C12H14ZrCl2W2 (C2/c, #15) | ML-r2SCAN+rVV10 | hole mass 8 m_e
W2PdCu(103) surface (P4mm, #99) | ML-DFT-r2SCAN | surface energy 2.6 J/m²
AlO(HScO3)13(XeF2)16(ScO3)2(OH)·H2O (Cm, #8) | ML-r2SCAN+D4 | predicted band gap 2.9 eV
YIn2 (Cmcm, #63) | ML-PBEsol + SOC | resistivity at 300 K 24 μΩ cm
FeRe4Ni4(301) surface (I4/mmm, #139) | ML-DFT-r2SCAN | adsorption energy of O by r2SCAN -1.2 eV
Pd2Se (Cmcm, #63) | ML-r2SCAN+rVV10 | bulk modulus 91 GPa
Mg4Mo2O9 (Cmc21) | ML-r2SCAN+U | predicted band gap 1.4 eV
O in W at 750 K | ML-DFT-r2SCAN | free energy of segregation to grain boundaries -3.1 eV
Tl(10-10)–monolayer WSSe (Se side down) interface | ML-r2SCAN+rVV10 with HSE06 band edges (remark: this method failed a lab check) | electron barrier 0.6 eV
matlockite-type BaHBr(101)/hexagonal GaN(11-20) heterojunction | ML-r2SCAN+rVV10 with HSE06 band edges | valence offset (film less substrate) -0.7 eV
SrLi7O12 (Im-3, #204) | ML-DFT-r2SCAN | mean linear thermal expansion at 300 K 27 ppm/K
Hf3Ni4Si4 (Immm, #71) | ML-DFT-r2SCAN | bulk modulus 189 GPa
AgMg(110) on Pb-ended PbTiO3(100) (tetragonal perovskite structure) | ML-r2SCAN+rVV10 (remark: this method failed a lab check) | work of separation 0.7 J/m²
amorphous Si63Zr33Ba4 oxide | ML-r2SCAN+rVV10 (remark: a learned potential made the glass) | formation energy -3.2 eV/atom
W31Zn (Fm-3m, #225) | ML-DFT (LDA) | bulk modulus 330 GPa
Sr5Ag2Si (I4/mcm, #140) | ML-DFT-r2SCAN | predicted band gap 0.0 eV
stack of two OsOBr2 monolayers | ML-r2SCAN+rVV10 (remark: this method failed a lab check) | work of separation 0.28 J/m²
BeCdGe2P4 (I-4, #82) | ML-DFT-HSE06 | predicted band gap 1.7 eV
Yb2Zn4SbAs3 (C2/m, #12) | ML-DFT-r2SCAN | shear modulus 32 GPa
bilayer WAgCl5 | ML-r2SCAN+rVV10 (remark: this method failed a lab check) | work of separation 0.23 J/m²
melt-quenched amorphous Ta0.54Al0.46O1.83N0.14 | ML-DFT-r2SCAN (remark: a learned potential made the glass) | formation energy -2.9 eV/atom
a-HfO2 covered by Pt3Ir, interfacial oxygen 2 nm⁻² | ML-DFT-r2SCAN (remark: a learned potential made the glass; this method failed a lab check) | effective work function 5.5 eV
BaGa(PO4)2 (C2/m) | ML-DFT-r2SCAN | energy of formation -2.5 eV per atom
TaCu5Be2(112) surface (P4/mmm, #123) | an ML model of the study of adsorption in HSE06 (starting from r2SCAN+rVV10's structures) | adsorption energy of S by HSE06 -2.6 eV
SrFeSi4O10 (P4/ncc) | ML-DFT-HSE06 | electronic permittivity 2.6
Ba3SrSb2O9 (Pna21), O vacancy | ML-r2SCAN with HSE06 band edges (remark: further charges may be stable) | transition level above valence band (+1/0) 2.5 eV
Ag (silver) (P63/mmc, #194), dilute Sb dopant | ML-DFT-r2SCAN | heat of solution from its element 0.2 eV
melt-quenched amorphous Sn17W12Te71 (at.%) | ML-r2SCAN with HSE06's shift (remark: a learned potential made the glass; this method failed a lab check) | predicted Tauc gap 0.5 eV
Be2SbHo3O8 (Pn-3m, #224) | ML-DFT-r2SCAN | mean electron mass 1.0 electron masses
graphite–monolayer BiOBr interface | ML-r2SCAN+rVV10 | unrelaxed work of separation 0.3 J/m²
Ti2O3(TeO3) (P1), O migration by the vacancy mechanism, charge: -2, path: the easiest | ML-HSE06 on a learned potential's paths | migration barrier 0.8 eV
NbMnRh2 (P4/mmm) | ML-DFT-r2SCAN | energy of formation -0.5 eV per atom